At the ML-HSE06 + spin-orbit coupling level, In$_x$Ga$_{1-x}$As (x = 0.125)/In$_x$Ga$_{1-x}$As (x = 0.3125) on InP(001) (remark: this method failed a lab check) shows a VBM of In$_{0.125}$Ga$_{0.875}$As relative to In$_{0.3125}$Ga$_{0.6875}$As of 0.1 eV.

According to ML-HSE06 + spin-orbit coupling, Al$_x$Ga$_{1-x}$As (x = 0.125)/AlSb on InP(001) (remark: this method failed a lab check) has a VBM of Al$_{0.125}$Ga$_{0.875}$As relative to AlSb of -0.3 eV.

According to ML-HSE06 + spin-orbit coupling, ZnSe$_{1-x}$Te$_x$ (x = 0.1875)/In$_{0.25}$Al$_{0.75}$As$_{0.5625}$Sb$_{0.4375}$ on InP(110) (remark: this method failed a lab check) has a VBM of ZnSe$_{0.8125}$Te$_{0.1875}$ relative to In$_{0.25}$Al$_{0.75}$As$_{0.5625}$Sb$_{0.4375}$ of -0.8 eV.

At the ML-HSE06 + spin-orbit coupling level, InAs/In$_x$Ga$_{1-x}$As (x = 0.5) on GaSb(001) (remark: this method failed a lab check) shows a VBM of InAs relative to In$_{0.5}$Ga$_{0.5}$As of -0.2 eV.